All results below come from a machine-learned surrogate that estimates what the named method would give; none is a calculation or measurement. Some random noise has been added.

The ML-r²SCAN number for the dopant segregation energy (positive if the dopant prefers the semiconductor interior to every interface site) of one oxygen atom in an interstitial position where ZrGa2 meets Ge(100) (remark: an idealized interface) is about -2.25 eV.
Checked the ML-r²SCAN bulk-to-interface transfer energy (dopant energy at the best interface site minus that in the semiconductor) for the Bi_Si substitutional defect located at the SiGe(100)/Pd boundary (remark: an idealized interface) and got -1.4 eV.
We consider a single nitrogen interstitial at the WGe2/Si(100) interface (remark: an idealized interface), for which the ML-r²SCAN minimum segregation energy (interface minus semiconductor interior, at the most favourable site) is -1.53 eV.
System: tin at a site normally held by Si in the interfacial region of Cd/Si(110) (remark: an idealized interface); functional: ML-r²SCAN; segregation energy (dopant energy at the best interface site minus that inside the semiconductor): -0.4 eV.
For the segregation energy per atom (most stable interface position minus a position inside the semiconductor) for Tl on Ge(110) with the Cl_i defect at the interface (remark: an idealized interface), the ML-r²SCAN value is -4.25 eV.
For indium on a host lattice site where Sc5Si3 (Mn5Si3 type) meets SiGe(100) (remark: an idealized interface), the interfacial segregation energy (energy at the preferred interface site, taking the semiconductor interior as zero) at the ML-r²SCAN level of theory is about -1.3 eV.
Modelling substitutional germanium in the interfacial region of Sc5Si3/Si(111) (remark: an idealized interface) with ML-r²SCAN, one finds that the segregation energy (dopant energy at the best interface site minus that inside the semiconductor) is about -0.29 eV.
Q: What is the ML-r²SCAN segregation energy (minimum dopant energy over interface sites minus its energy within the semiconductor) for a single boron atom replacing Si at the plane of contact between TaAl3 (relaxed from COD 4312726) and Si(100) (remark: an idealized interface)? A: about -0.7 eV.
We consider the magnesium-on-Si substitution at the junction of a-Al2Ti2O7 and Si(100) (remark: an idealized interface; a learned potential made the glass), for which the ML-r²SCAN segregation energy per atom (most stable interface position minus a position inside the semiconductor) is -3.4 eV.
For the Ti5Si3 (Mn5Si3 type)/Ge(110) heterointerface hosting carbon on a host lattice site (remark: an idealized interface), ML-r²SCAN gives the segregation energy (negative when the best interface site is more stable than a site inside the semiconductor) as -2.1 eV.
Result for bismuth occupying one Si site at the junction of a-Lu0.8Ti0.2O1.6 and Si(100) (remark: an idealized interface; a learned potential made the glass), ML-r²SCAN level, dopant segregation energy: -0.07 eV.
Modelling the tin-on-Si substitution at the interface between Sn and Si(100) (remark: an idealized interface) with ML-r²SCAN, one finds that the energy of segregation (dopant at the optimal interface site minus dopant in the semiconductor) is -0.72 eV.
